Surrogate-model predictions

ML-estimated HSE06 run on 4H-SiC [P63mc], Y on Si's site next to Zn on C's site finished: E_bind for neutral pair from neutral constituents (positive if bound) = 1.53 eV
ML-predicted r²SCAN run on diamond-cubic elemental silicon [Fd-3m], migration of the chromium interstitial, q=+1 finished: migration barrier = 0.8 eV
estimated HSE06 run on polar orthorhombic hafnium(IV) oxide [Pca21], migration of the iron interstitial, q=+2 finished: migration barrier = 2.75 eV
ML-predicted HSE06 run on InGaZnO4 [P2/m], Be on In's site next to F on O's site, an ordered alloy (remark: shallow levels aren't counted) finished: charge-state transition level (0/+1) referenced to the VBM = 0.36 eV